# Output of a DFT surrogate for possibly hypothetical materials (not simulated directly)

compound; space group; functional; remark; estimated band gap E_g [eV]
AgSeBr4; #15; ML-HSE06; -; 0.21
In2PrCl5; #62; ML-HSE06; 4f levels left out; 3.22
wurtzite-derived BeCN2; -; ML-G0W0 with spin-orbit coupling; -; 7.57
AlVO4H2; #12; ML-HSE06; -; 3.18
VTa2Te2Se4; #6; ML-HSE06; -; 0.00
NbBi3Y12O28; #12; ML-HSE06; -; 3.21
Ta4Se2S5; #146; ML-HSE06; -; 0.00
Pt14CuTmBa7O37; #2; ML-HSE06; 4f levels left out; 2.40
CrNaRb2F6; #166; ML-HSE06; -; 5.89
RbTiO10N3; #11; ML-HSE06; -; 4.39
AcIn2CsBr6; #146; ML-HSE06; -; 3.87
Hg3AsSe4Cl; #186; ML-HSE06; -; 1.97